Estimated by a model fitted to DFT

With surrogate r²SCAN+rVV10, we obtain for Pm-3m YPd3(111) on Fm-3m Rb2PtCl6(100) (remark: this method failed a lab check: work of separation) an ideal work of separation (W_sep) of 0.53 J m-2.
With surrogate r²SCAN+rVV10, we obtain for a film of TiW(100) [bcc (100)] on NbB(111) an ideal work of separation (W_sep) of 4.75 J m-2.
Calculations on a film of Nb2B3(010) on MgV2O6(001) with surrogate r²SCAN+rVV10 (remark: this method failed a lab check: work of separation) yield an ideal work of separation (W_sep) of 2.6 J m-2.
With surrogate r²SCAN+rVV10, we obtain for Fm-3m LuS(100) on I4/mmm ZrH2(112) an ideal work of separation (W_sep) of 1.36 J m-2.
With surrogate r²SCAN+rVV10, we obtain for a film of cubic ZnS(100) on RbI(100) an ideal work of separation (W_sep) of 0.55 J m-2.
With surrogate r²SCAN+rVV10, we obtain for a film of V3B2(110) on InP(110) (remark: this method failed a lab check: work of separation) an ideal work of separation (W_sep) of 3.2 J m-2.
Calculations on a film of Zr(0001) on LiH(100) with surrogate r²SCAN+rVV10 (remark: this method failed a lab check: work of separation) yield an ideal work of separation (W_sep) of 1.22 J m-2.
With surrogate r²SCAN+rVV10, we obtain for Pm-3m Ti3AlN(110) on Fm-3m Cs2SnCl6(110) (remark: this method failed a lab check: work of separation) an ideal work of separation (W_sep) of 1.77 J m-2.
With surrogate r²SCAN+rVV10, we obtain for a film of Ag2O3(010) on BaO2(001) an ideal work of separation (W_sep) of 1.25 J m-2.
Calculations on a film of Cu3Au(100) on ZrGe2(001) with surrogate r²SCAN+rVV10 yield an ideal work of separation (W_sep) of 2.71 J m-2.
Calculations on a film of Ru5Si3(110) on Tm(0001) with surrogate r²SCAN+rVV10 yield an ideal work of separation (W_sep) of 4.34 J m-2.
Calculations on a film of YPtSb(100) on monoclinic Ga2O3(100) with surrogate r²SCAN+rVV10 yield an ideal work of separation (W_sep) of 0.71 J m-2.